Properties predicted by machine learning for real and hypothetical materials:

crystal; space group; case; functional; remark; result
(0 1 0)-oriented PF₃ surface; Pnma; from the bulk band edges; ML-r²SCAN; -; ionization potential (IP) 7.95 eV
tetragonal TiAl(001) contact to orthorhombic Ba₂PdF₆(100); -; -; ML-r2SCAN+rVV10 with HSE06 band edges; this method failed a lab check; Schottky barrier to the conduction band 1.14 eV
Ba₂Na₆MnSn₂O₉; Cc; -; ML-r²SCAN; -; formation energy from the elements -1.93 eV/atom
tetragonal TiGa₃(112) contact to rhombohedral YI₃(0001); -; -; ML-r2SCAN+rVV10 with HSE06 band edges; this method failed a lab check; Schottky barrier to the conduction band 0.70 eV
Si0.34375Ge0.65625/GaAs on Ge(110); -; -; ML-HSE06 + spin-orbit coupling; this method failed a lab check; conduction band offset of the second layer with respect to the first layer 0.05 eV
hexagonal LaGa₂(0001) contact to orthorhombic LaInO₃(001); -; -; ML-r2SCAN+rVV10 with HSE06 band edges; this method failed a lab check; Schottky barrier to the conduction band 0.89 eV
Zr5Si3 on 6H-SiC(0001); -; -; ML-r²SCAN; -; specific interface energy γi 1.83 J m⁻²
FrN₃; I4/mcm; -; ML-r2SCAN, quasi-harmonic to first order; -; αV/3 at 300 K (r2SCAN) 38.8 ×10⁻⁶ K⁻¹
CdSb₂; P3̄m1; -; ML-r²SCAN; -; bulk modulus K 44.7 GPa
(1 1 0)-oriented Y₃HfAs₄ surface; Cmmm; -; ML-r2SCAN+rVV10; -; specific surface energy 1.86 J m⁻²
Ca2GeO4; Pbca; -; ML-r²SCAN; -; static dielectric constant 10.9
Sn2(SO4)3; P-1; N on O's site; ML-HSE06; further charges may be stable; acceptor level (0/-) above Ev 1.26 eV